Surrogate-model predictions

When one Na atom in an interstitial position and the C_i defect on neighbouring sites in 4H-SiC [P63mc] is calculated with ML-predicted HSE06, the binding energy of the complex formed via C_i(-2) + Na_i(+1) → C_i–Na_i(-1) is 2.05 eV.

We ran surrogate HSE06 on Sn on Hf's site next to interstitial N in monoclinic HfO2 [P21/c] and found that its association energy for Sn_Hf(0) + N_i(-1) → Sn_Hf–N_i(-1) is 0.22 eV.